CdZnTe₂(001) covered by PdIn by ML-r2SCAN meta-GGA -> interface energy 0.72 J/m^2
Si(111) covered by CoSn₂ by ML-r2SCAN meta-GGA -> interface energy 0.54 J/m^2
ZnO(0001̄) covered by TaNi₂ by ML-r2SCAN meta-GGA -> interface energy -0.35 J/m^2
BAs(110) covered by WN by ML-r2SCAN meta-GGA -> interface energy -0.51 J/m^2
YGe on AlP(110) by ML-r2SCAN meta-GGA -> interface energy -0.14 J/m^2
GaAs(001) covered by NiP by ML-r2SCAN meta-GGA -> interface energy 1.19 J/m^2
ZnO(101̄0) covered by PdH by ML-r2SCAN meta-GGA -> interface energy 0.55 J/m^2
AlGaN₂(0001̄) covered by FeSn by ML-r2SCAN meta-GGA -> interface energy 2.10 J/m^2
InAlAs₂(110) covered by TaRh₃ by ML-r2SCAN meta-GGA -> interface energy 0.74 J/m^2
CdTe(110) covered by ScPt₃ by ML-r2SCAN meta-GGA -> interface energy 0.85 J/m^2
BP(110) covered by TiCu by ML-r2SCAN meta-GGA -> interface energy 0.27 J/m^2
AlGaN₂(101̄0) covered by Ti₃Sb by ML-r2SCAN meta-GGA -> interface energy -0.48 J/m^2
MgIn on GaN(000-1) by ML-r2SCAN meta-GGA -> interface energy 0.78 J/m^2
Ga₂AsP(110) covered by Pt₃In by ML-r2SCAN meta-GGA -> interface energy 0.15 J/m^2
CdSe(0001) covered by YRh by ML-r2SCAN meta-GGA -> interface energy -0.84 J/m^2
Sc3RuC4 on AlGaN2(0001) by ML-r2SCAN meta-GGA -> interface energy -0.04 J/m^2